Within ML-r2SCAN+U, Na3MnGa3O8 (R-3m) is found to have an effective mass of electrons of 1.8 m_e.